Estimates, from a fitted model

Columns: ML-estimated mean atomic volume [Å³ per atom]; ML-estimated Debye temperature [kelvin]
Bi2DyO4F (P4/mmm) = 15.2 300
ZrMg2H7Ru = 9.0 510
I2H2Cs3SF5 = 25 130
Sr3Sc3B3MoO15 = 12.3 470
V3Te (Pm-3n) = 14.9 410
Cd4Sr21As18 (C2/m) = 30 240
AgNaH2SO5 = 11.5 290
Cd5I2O4 = 19.8 190
Ca2Sm4Br3 = 32 190
Cu2PS3 = 18.1 310
LuP0.2Bi0.8 = 28 190
Pd2LaO4 = 12.9 370
NiKI3 = 34 130
FeNa3O4F3 = 12.6 350
InAlO3 = 10.7 610
RuLaSi2 = 19.1 370
Cu3Mn3P4S3O9 = 14.0 340
Mo12Cu2SBr27 = 27 150
ZnTi2Br = 18.2 300
Ir4Gd11 (Fm-3m) = 27 160
Ni3Rb10F16 = 18.2 260
GaH3Zr2NCl3 = 18.4 240
Sm1.97Eu0.03O3 = 15.6 370
MgBaGeSe4 (Ama2) = 29 200
Pt2BAu = 13.4 210
PdLa6I10 = 40 130
V2SrAs3O12 = 12.8 450
Cs2NaGa0.97Mn0.03F6 (Fm-3m) = 16.9 270
Bi2Ni (C2/m) = 23 160
Rb2BiF6 = 18.2 180
Ni3CsS3 = 20 210
VSrSbSO5 = 15.8 310